Estimates for ideal, clean interfaces

Calculations on Ta4N5 (100) deposited on KCl (100) with ML-r2SCAN+rVV10 (remark: this method failed a lab check: work of separation) yield a W_sep of 0.67 J/m^2. With ML-r2SCAN+rVV10, we obtain for CaTi2O4 (001) deposited on NbP (101) a W_sep of 2.16 J/m^2. Calculations on Pt3Sn(111) on B-ended TaB2(0001) (aluminium diboride structure) with ML-r2SCAN+rVV10 (remark: this method has passed no lab check, and failed one on pairs that react) yield a W_sep of 2.67 J/m^2. Calculations on TaSi2 (0001) (C40 type) covered by RuAl (110) with ML-r2SCAN+rVV10 (remark: this method has passed no lab check, and failed one on pairs that react) yield a W_sep of 4.86 J/m^2. Calculations on Mg(0001) on Mo2C(110) (ζ-Fe2N structure) with ML-r2SCAN+rVV10 (remark: this method has passed no lab check, and failed one on pairs that react) yield a W_sep of 2.94 J/m^2. With ML-r2SCAN+rVV10, we obtain for I4/mmm Tb2O2Te(103) on P-4m2 InGaAs2(112) [zincblende (110)] a W_sep of 0.72 J/m^2. With ML-r2SCAN+rVV10, we obtain for HfH2 (112) deposited on ScPt3 (100) a W_sep of 3.87 J/m^2. With ML-r2SCAN+rVV10, we obtain for KBrO3 (11-20) deposited on BiOF (001) a W_sep of 0.45 J/m^2. Calculations on P63/mmc WB2(0001) on Fd-3m LuIr2(111) with ML-r2SCAN+rVV10 yield a W_sep of 5.93 J/m^2. Calculations on P213 RhSi(111) on P-3m1 Co2AlSi2(0001) with ML-r2SCAN+rVV10 yield a W_sep of 4.15 J/m^2. With ML-r2SCAN+rVV10, we obtain for C2/m Nb2Se(001) on I4/mmm Pt2Si(101) a W_sep of 1.59 J/m^2. With ML-r2SCAN+rVV10, we obtain for LaOCl (001) deposited on ZnSnP2 (100) a W_sep of 0.35 J/m^2. With ML-r2SCAN+rVV10, we obtain for Fm-3m Fe3Al(100) on Fm-3m VH2(110) a W_sep of 4.21 J/m^2. Calculations on CoGa3 (100) deposited on HoTe (100) with ML-r2SCAN+rVV10 yield a W_sep of 1.73 J/m^2. With ML-r2SCAN+rVV10, we obtain for HfIr3 (100) deposited on TbTe (100) a W_sep of 3.04 J/m^2. With ML-r2SCAN+rVV10, we obtain for Nb5Te4 (100) deposited on Na (110) a W_sep of 0.48 J/m^2. With ML-r2SCAN+rVV10, we obtain for MgB2 (10-11) deposited on FeAl3Si2 (110) a W_sep of 2.6 J/m^2. With ML-r2SCAN+rVV10, we obtain for PdCoO2 (0001) deposited on cubic ZrO2 (110) (remark: this method failed a lab check: work of separation) a W_sep of 2.53 J/m^2. Calculations on Pm-3n Nb3Te(110) on I4/mmm CsAuCl3(112) with ML-r2SCAN+rVV10 (remark: this method failed a lab check: work of separation) yield a W_sep of 2.61 J/m^2. Calculations on ZrNi3 (0001) deposited on Pd13Te3 (111) with ML-r2SCAN+rVV10 yield a W_sep of 3.57 J/m^2. With ML-r2SCAN+rVV10, we obtain for Cmcm SnSe(010) on I41/a HfGeO4(001) a W_sep of 0.34 J/m^2. With ML-r2SCAN+rVV10, we obtain for FeCo (110) deposited on CoSn2 (100) a W_sep of 2.37 J/m^2. With ML-r2SCAN+rVV10, we obtain for CuMnAs (001) deposited on Hf3AlN (001) a W_sep of 3.39 J/m^2. Calculations on CaZn2P2 (0001) deposited on HgF2 (111) with ML-r2SCAN+rVV10 yield a W_sep of 1.36 J/m^2.